compound & symmetry & system & theory & migration barrier [eV] \\
\hline
Ga$_{2}$SiO$_{5}$ & C2/c, #15 & silicon hopping between interstitial positions, ion charge: 2, path: the easiest & ML-HSE06 on a learned potential's paths & 1.35 \\
IrP$_{3}$O$_{9}$ & P-1, #2 & phosphorus hopping between interstitial positions, ion charge: 2, path: the easiest & ML-r2SCAN on a learned potential's paths & 1.48 \\
MgF$_{2}$ (magnesium fluoride) & I4$_{1}$/amd, #141 & fluorine hopping between interstitial positions, ion charge: -1, path: the easiest & ML-HSE06 on a learned potential's paths & 0.01 \\
C$_{30}$H$_{37}$NO$_{6}$ & P1, #1 & oxygen vacancy migration, ion charge: -2, path: the easiest & ML-r2SCAN on a learned potential's paths & 1.13 \\
CrSi$_{4}$Ru$_{3}$ & P4$_{2}$/mcm, #132 & chromium hopping between interstitial positions, path: the easiest & ML-r2SCAN on a learned potential's paths & 0.86 \\
sodium cerium tantalum oxide NaCe$_{2}$TaO$_{6}$ & P2$_{1}$/c, #14 & cerium vacancy migration, ion charge: 2, path: the easiest & ML-HSE06 on a learned potential's paths & 2.51 \\
Ni$_{3}$(AlO$_{3}$)$_{2}$ & Pnnm, #58 & nickel vacancy migration, ion charge: 2, path: the easiest & ML-HSE06 on a learned potential's paths & 1.33 \\
Co2TiSi & P4/mmm & Co migration by the vacancy mechanism, path: the easiest & ML-r2SCAN on a learned potential's paths & 1.60 \\
Zn$_{3}$O$_{2}$Se & P1, #1 & oxygen vacancy migration, ion charge: -2, path: the easiest & ML-HSE06 on a learned potential's paths & 1.41 \\
copper aluminate spinel & - & copper hopping between interstitial positions, ion charge: 2, path: the easiest & ML-r2SCAN on a learned potential's paths & 0.08 \\
AlGaN2 & P43212 & N migration by the vacancy mechanism, charge: -3, path: the easiest & ML-r2SCAN on a learned potential's paths & 2.63 \\
fcc aluminum & - & aluminum hopping between interstitial positions, path: the easiest & ML-r2SCAN on a learned potential's paths & 0.14 \\